Properties predicted by machine learning for possibly hypothetical materials (not first-principles results)

| formula | symmetry | method | result |
|---|---|---|---|
| lithium titanium technetium oxide Li2Ti2Tc2O9 | P1 | ML-r2SCAN | electronic permittivity 6.52 |
| Fe2V2O7 | C2/m | ML-r²SCAN+U and HSE06 | electronic permittivity 5.49 |
| Cs3KBi2Au2 intermetallic | P42/m | ML-r2SCAN | electronic permittivity 7.40 |
| LiPuBr6 | P31 | ML-HSE06 | electronic permittivity 4.27 |
| Ge1 O1 | Cmcm | ML-HSE06 | electronic permittivity 6.39 |
| ruthenium telluride RuTe2 | Pnnm | ML-r2SCAN | electronic permittivity by r2SCAN 17.4 |
| calcium zirconium oxide CaZrO3 | R-3 | ML-HSE06, on the structure from r²SCAN | electronic permittivity in HSE06 3.61 |
| silver nickel fluoride Ag2Ni3F8 | C2/m | ML-r²SCAN+U and HSE06 | electronic permittivity 2.45 |
| Cl2 Li5 N1 | R-3m | ML-r2SCAN | electronic permittivity 3.38 |
| Ca1 Mg1 Nb1 O6 Y1 | P21 | ML-HSE06 | electronic permittivity 3.94 |
| Ge1 Se4 Sr2 | I-42m | ML-r2SCAN | electronic permittivity by r2SCAN 5.56 |
| Fe1 O6 Pb1 Sb1 | P42nm | ML-r²SCAN+U and HSE06 | electronic permittivity 4.98 |